Rough figures, taken from calculations and perturbed at random

diamond cubic Si (space group Fd-3m), Al–vacancy pair / approximate HSE06 / pairing energy (Al_{Si}′ + Vac_{Si}^•• -> (Al_{Si}–Vac_{Si})^•, positive = bound): 1.54 eV
monoclinic HfO2, Hf-site Y complexed with Hf-site In / approximate HSE06 / pairing energy (n-type limit, E_F = E_c, positive = bound): -0.09 eV
monoclinic Ga2O3, Ga-site Sn complexed with Ga-site Si / approximate HSE06 / pairing energy (E_F = E_v + E_g/2, positive = bound): -0.2 eV
beta-Si3N4, N vacancy defect complexed with N-site O / approximate HSE06 / pairing energy (E_F = E_v + E_g/2, positive = bound): 1.53 eV
wurtzite GaN (space group P63mc), C on Ga's site next to a vacancy of Ga / approximate HSE06 / pairing energy (neutral defects, positive = bound): 4.26 eV
baddeleyite (ZrO2), interstitial F atom complexed with O-site F / approximate HSE06 (remark: F_O–F_i can rearrange into a lower defect; F_i can rearrange into a lower defect) / pairing energy (E_F = E_v + E_g/2, positive = bound): 0.3 eV
α-quartz SiO2, Si-site Zr complexed with Si-site P / approximate HSE06 / pairing energy (P_{Si}^• + Zr_{Si}^× -> (P_{Si}–Zr_{Si})^•, positive = bound): 0.38 eV
monoclinic InGaZnO4 (space group P2/m), In vacancy defect complexed with Ga-site Si, an ordered alloy / approximate HSE06 (remark: Si_Ga–v_In(+1) can rearrange into a lower defect; the host may rearrange around Si_Ga–v_In(+1); Si_Ga–v_In can rearrange into a lower defect; the host may rearrange around v_In(0)) / pairing energy (Si_{Ga}^• + Vac_{In}^× -> (Si_{Ga}–Vac_{In})^•, positive = bound): 0.63 eV
wurtzite AlN (space group P6_3mc), Al-site Ti complexed with Al-site Ge / approximate HSE06 / pairing energy (E_F = E_v + E_g/2, positive = bound): -0.66 eV
HfZrO4 (space group Pc), La on Hf's site next to Sc on Hf's site, an ordered alloy / approximate HSE06 / pairing energy (La_{Hf}′ + Sc_{Hf}′ -> (La_{Hf}–Sc_{Hf})′′, positive = bound): -0.05 eV
α-Al2O3 (space group R-3c), O-site N complexed with O-site Cl / approximate HSE06 / pairing energy (Cl_{O}^• + N_{O}′ -> (Cl_{O}–N_{O})^×, positive = bound): 0.42 eV
diamond-cubic Ge (space group Fd-3m), Si on Ge's site next to interstitial Li / approximate HSE06 / pairing energy (Si_{Ge}^× + Li_{i}^• -> (Si_{Ge}–Li_{i})^•, positive = bound): 0.13 eV
tetragonal HfSiO4 (space group I4_1/amd), oxygen divacancy / approximate HSE06 / pairing energy (Vac_{O}′′ + Vac_{O}′′ -> (Vac_{O}–Vac_{O})′′′′, positive = bound): -0.33 eV
4H-SiC, Si vacancy defect complexed with Si-site Ti / approximate HSE06 (remark: Ti_Si–v_Si(-4) may not be converged; Ti_Si–v_Si can rearrange into a lower defect; v_Si can rearrange into a lower defect) / pairing energy (Ti_{Si}′ + Vac_{Si}′′′ -> (Ti_{Si}–Vac_{Si})′′′′, positive = bound): 0.49 eV